Estimates for ideal, clean interfaces

ML-estimated r2SCAN+rVV10 run on Cmcm Zr3AlN(010) on Pm-3m TbMg(110) finished: work of separation = 2.5 J/m²